Estimates, from a fitted model

ML-estimated E_g [electronvolts]
NaZnN = 1.4
WSe1.9O0.1 [P63/mmc] = 1.6
BaSeO3.9S0.1 = 5.3
Cs6Te4TlCl = 2.0
LiTmBi2Cl2O8 = 3.5
RbNiB5O9 = 4.1
CsMg0.42W1.58O6 = 3.7
Na0.01K0.99Ag2As3Se6 = 1.8
CeV2Ir0.1Bi0.9O8 = 1.7
Si0.18Pb0.82Se = 0.66
K4(BSe5)3 = 2.3
Rb3TaSe4 = 2.7
CrAgSe1.94Te0.06 = 0.50
Al0.9In0.1As [P63mc] = 2.2
CsYHgS3 [Cmcm] = 3.2
Ba2As1.77Sb0.23S5 = 2.1